Estimated by a model fitted to DFT

ML-estimated HSE06 gives the (Hf(C) + Be(Si)) complex in 3C-carborundum a binding energy of the complex (positive means attraction) for (Be(Si)–Hf(C))^{×} from Be(Si)′ + Hf(C)^{•} of 3.32 eV.

ML-estimated HSE06 gives the (Cu(Zn) + Ca(Zn)) complex in zinc telluride (space group F-43m) a binding energy of the complex (positive means attraction) for (Ca(Zn)–Cu(Zn))′ from Ca(Zn)^{×} + Cu(Zn)′ of 0.06 eV.